Machine-learning estimates, not calculations

crystal & theory & remark & result \\
\hline
silver (111) (Fm-3m)/yttrium dodecaboride (100) (Fm-3m) junction & ML-r²SCAN+rVV10 & - & work of interfacial separation 1.86 J m⁻² \\
Nb3B4 (001) (Immm)/nickel monoboride (010) (Cmcm) junction & ML-r²SCAN+rVV10 & - & work of interfacial separation 4.26 J m⁻² \\
nickel germanide (101) (Pnma)/zinc selenide (110) (F-43m) junction & ML-r²SCAN+rVV10 & this method failed a lab check: work of separation & work of interfacial separation 1.04 J m⁻² \\
lithium sulfide (111) (Fm-3m)/cadmium sulfide (10-10) (P63mc) junction & ML-r²SCAN+rVV10 & - & work of interfacial separation 0.67 J m⁻² \\
Pnma SrSnO3(001) on Pnma GdScO3(001) & ML-r²SCAN+rVV10 & - & work of interfacial separation 3.35 J m⁻² \\
P63/mmc MnBi(10-10) on R-3m CuInO2(11-20) & ML-r²SCAN+rVV10 & this method failed a lab check: work of separation & work of interfacial separation 1.14 J m⁻² \\
thallium (0001) on a scheelite-type calcium tungstate (112) substrate & ML-r²SCAN+rVV10 & this method failed a lab check: a work of adhesion's change between two substrates & work of separation (WoS) 0.44 J m⁻² \\
silica (100) (I-42d)/magnesium bismuthate (100) (P42/mnm) junction & ML-r²SCAN+rVV10 & - & work of interfacial separation 1.73 J m⁻² \\
Ta5B6 (010) (Cmmm)/niobium ditelluride (20-1) (C2/m) junction & ML-r²SCAN+rVV10 & - & work of interfacial separation 1.16 J m⁻² \\
Cmcm HfGe2(010) on Pnma LaGaO3(001) & ML-r²SCAN+rVV10 & this method failed a lab check: work of separation & work of interfacial separation 2.14 J m⁻² \\
copper(I) chloride (110) (F-43m)/rubidium azide (101) (I4/mcm) junction & ML-r²SCAN+rVV10 & - & work of interfacial separation 0.42 J m⁻² \\
Ta2GaC (0001) (P63/mmc)/Nb3Au (100) (Pm-3n) junction & ML-r²SCAN+rVV10 & - & work of interfacial separation 4.99 J m⁻² \\
Pd2B (101) (Pnnm)/ThRh3 (111) (Pm-3m) junction & ML-r²SCAN+rVV10 & - & work of interfacial separation 4.12 J m⁻² \\
titanium (0001) (P63/mmc)/tantalum diantimonide (001) (C2/m) junction & ML-r²SCAN+rVV10 & - & work of interfacial separation 3.92 J m⁻² \\
Be(0001) on CoSi(001) (FeSi structure) & ML-r²SCAN+rVV10 & this method has passed no lab check, and failed one on pairs that react & work of separation (WoS) 3.07 J m⁻² \\
V3B4 (001) (Immm)/Cu3Au (100) (Pm-3m) junction & ML-r²SCAN+rVV10 & - & work of interfacial separation 4.07 J m⁻² \\